| Compound | Method | Remark | Work of separation [J m-2] |
|---|---|---|---|
| Al(110) grown on BPO4(100) | ML-r2SCAN+rVV10 | this method failed a lab check | 0.21 |
| Pm-3m NdZn(110) on P3221 SiO2(10-10) | ML-r2SCAN+rVV10 | this method failed a lab check | 3.00 |
| I23 Bi12SiO20(100) on P4mm BaTiO3(100) | ML-r2SCAN+rVV10 | this method failed a lab check | 1.52 |
| Immm V3B4(110) on I-42d CuInS2(101) | ML-r2SCAN+rVV10 | this method failed a lab check | 1.89 |
| Sn(101) grown on GaP(100), lattice match 2 | ML-r2SCAN+rVV10 | this method failed a lab check | 1.36 |
| NdB6(111) grown on trigonal SiO2(10-10) | ML-r2SCAN+rVV10 | this method failed a lab check | 2.22 |
| Ti3B4(001) grown on Sb2Te3(0001) | ML-r2SCAN+rVV10 | this method failed a lab check | 1.94 |
| Pd7Se2(100) grown on MgAg(111) | ML-r2SCAN+rVV10 | this method failed a lab check | 2.80 |
| Li(100) grown on LaPt3(100) [Pm-3m], lattice match 2 | ML-r2SCAN+rVV10 | this method failed a lab check | 3.44 |
| ZrCl2(0001) grown on SrTe(100) | ML-r2SCAN+rVV10 | this method failed a lab check | 0.24 |
| Nb3Ge(111) grown on SrO(100) | ML-r2SCAN+rVV10 | this method failed a lab check | 1.53 |
| Zr3O(0001) grown on Ag2GeO3(010) | ML-r2SCAN+rVV10 | this method failed a lab check | 4.67 |
| Pna21 MgSiN2(010) on P63/mmc MoTe2(0001) | ML-r2SCAN+rVV10 | this method failed a lab check | 0.40 |
| polar orthorhombic ZrO2(100) grown on Nb5Si3(101) | ML-r2SCAN+rVV10 | this method failed a lab check | 2.35 |
| Cu2MgSiS4(010) grown on SiGe(110) | ML-r2SCAN+rVV10 | this method failed a lab check | 0.74 |
| Ti9Se2(010) grown on PbZrO3(011) | ML-r2SCAN+rVV10 | this method failed a lab check | 1.99 |
| cubic ZrO2(110) grown on SrAl4O7(001) | ML-r2SCAN+rVV10 | this method failed a lab check | 2.21 |
| MoC(11-20) grown on In4Sn3O12(001) | ML-r2SCAN+rVV10 | this method failed a lab check | 2.61 |
| F-43m AlAs(100) on Fm-3m BaTe(100) | ML-r2SCAN+rVV10 | this method failed a lab check | 0.63 |
| Na3OCl(100) grown on BeTe(110) | ML-r2SCAN+rVV10 | this method failed a lab check | 1.03 |
| Ti3AlN(111) grown on BiGaO3(001) | ML-r2SCAN+rVV10 | this method failed a lab check | 2.92 |
| LaMg2(110) grown on bixbyite-type Pr2O3(110) | ML-r2SCAN+rVV10 | this method failed a lab check | 1.55 |
| In(110) grown on AgGaSe2(101) | ML-r2SCAN+rVV10 | this method failed a lab check | 0.76 |
| P4/nmm PbClF(001) on P-31m CdAs2O6(10-12) | ML-r2SCAN+rVV10 | this method failed a lab check | 0.48 |